Compound  Space group  Method  Modulus of elasticity in shear [GPa]
CsRb₂Au₃  P4/mmm  ML-r2SCAN  9
Sr₂GaAg₄Ge₂O  Imm2  ML-r2SCAN  31
Ba₂Y₂S₅  Pmc2₁  ML-r2SCAN  29
Ba2SeCl2  P-3m1  ML-r2SCAN  14
Mg3In8Te12Se2  P3  ML-r²SCAN+rVV10  12
Ag2BeSnS4  I-42m  ML-r2SCAN  21
MnZn6Ga  Amm2  ML-r2SCAN  36
CaHfZrAg  P4mm  ML-r2SCAN  33
Sc6ZrIn  Fm-3m  ML-r2SCAN  33
Ti4MnMo14N17  I-4m2  ML-r2SCAN  185
CaPd₂As₂  Pccn  ML-r2SCAN  30
ZrO(SeO₃)  P2₁/m  ML-r²SCAN+D4  35